Surrogate-model predictions

estimated HSE06 gives P on Al's site next to Zn on Al's site in wurtzite AlN [P63mc] an E_bind (positive means attraction) for (P_Al–Zn_Al)[−1] formed from P_Al[0] + Zn_Al[−1] of 0.28 eV.
estimated HSE06 gives the (Si_Ga + Sc_Ga) complex in gallium antimonide an E_bind (positive means attraction) for neutral pair from neutral constituents of 0.04 eV.
ML-predicted HSE06 predicts that a pair made of an interstitial vanadium atom and zirconium incorporated on the yttrium sublattice in C-type yttria has an E_bind (positive means attraction) for (Zr_Y–vanadiumᵢ)[+1] formed from Zr_Y[+1] + vanadiumᵢ[0] of 0.34 eV.
surrogate HSE06 predicts that the (Sr_Al + Li_Al) complex in α-aluminum oxide has an E_bind (positive means attraction) for (Li_Al–Sr_Al)[−2] formed from Li_Al[−1] + Sr_Al[−1] of 0.55 eV.